Estimates, from a fitted model

Columns: ML-estimated incompressibility [GPa]; ML-estimated thermal conductivity [W/(cm K)]; ML-estimated enthalpy of formation from the elements [eV/atom]; ML-estimated Debye temperature [K]
Na5OsO6 = 57, 0.029, -1.6, 380
In0.45Mn0.55 = 71, 0.09, -0.01, 280
cubic As4Ge3 (Fd-3m, #227) = 57, 0.049, -0.05, 300
O6Pb2TaY = 106, 0.014, -2.6, 320
KAl3Te4 = 21.8, 0.029, -0.73, 170
Cr2I7Rb = 13.9, 0.0062, -0.78, 120
Na0.8K0.2As = 23.4, 0.010, -0.43, 230
Mn3O (Pm-3m) = 119, 0.09, -0.8, 440
Ir0.58Os0.42 = 375, 0.8, -0.03, 430
LiNb2 = 108, 0.29, 0.11, 310
Na4Sb10.53Sn1.47 = 27.4, 0.021, -0.21, 180
Ba0.91La0.09FeO2.833 = 125, 0.030, -2.4, 420
Ge15LiNbO15Se3 = 40.5, 0.015, -1.3, 290
Ag3AuS3 = 45.5, 0.0053, -0.10, 140
Be2I7Tb = 13.5, 0.0070, -1.0, 120
EuS4Tm2 = 72, 0.016, -2.4, 270